Estimated by a model fitted to DFT

ML-HSE06 predicts that the first-neighbour pair formed by the Li interstitial and the H interstitial in monoclinic HfO2 (space group P21/c) (remark: shallow levels aren't counted) has a 0/-2 level, VBM-referenced of 5.69 eV.
ML-HSE06 gives an empty C lattice site as a nearest neighbour of B occupying one C site in C (space group Fd-3m) (remark: shallow levels aren't counted) a 0/-1 level relative to the VBM of 1.56 eV.
surrogate HSE06 predicts that a B atom occupying an Al site paired with interstitial O in wurtzite AlN (space group P63mc) (remark: shallow levels aren't counted) has a +1/0 level, VBM-referenced of 0.78 eV.
ML-estimated HSE06 gives As on C's site next to interstitial K in 4H-SiC (space group P63mc) (remark: shallow levels aren't counted) a +2/0 ionization level above the VBM of 2.99 eV.
ML-predicted HSE06 gives the nearest-neighbour configuration of a single B atom replacing Zr and the Na_Hf substitutional defect in HfZrO4 (space group Pc) (an ordered alloy) (remark: shallow levels aren't counted) a transition level above valence band (-1/-2) of 1.41 eV.
ML-HSE06 predicts that a Zn_Zr substitution beside Li substituting for Si in zircon (ZrSiO4) (remark: shallow levels aren't counted) has a -3/-4 level relative to the VBM of 3.09 eV.
ML-HSE06 gives a C_O substitution next to substitutional Fe on the Ga sublattice in monoclinic Ga2O3 (remark: shallow levels aren't counted) a transition level above valence band (+5/+4) of 0.83 eV.
ML-estimated HSE06 predicts that titanium replacing an aluminum atom next to interstitial hydrogen in θ-Al2O3 (remark: shallow levels aren't counted) has a transition level above valence band (0/-1) of 4.94 eV.
ML-predicted HSE06 gives substitutional Mn on the Zr sublattice beside Ga in place of one Zr atom in monoclinic ZrO2 (remark: shallow levels aren't counted) a transition level above valence band (-3/-4) of 5.21 eV.
ML-HSE06 gives a single Ni atom replacing Ga in the first coordination shell of Mg occupying one Ga site in hexagonal GaN (remark: shallow levels aren't counted) a transition level above valence band (0/-1) of 0.6 eV.